{"compound": "PbSe", "space_group": "Fm-3m", "system": "Cl on Se's site", "method": "ML-r2SCAN+rVV10 with HSE06 band edges", "remark": "further charges may be stable", "transition level above valence band (+1/0) [eV]": 0.72}
{"compound": "ZnY2S4", "space_group": "Pnma", "system": "Mg_Y defect", "method": "ML-hybrid DFT (HSE06)", "remark": "further charges may be stable", "transition level above valence band (+1/0) [eV]": 0.32}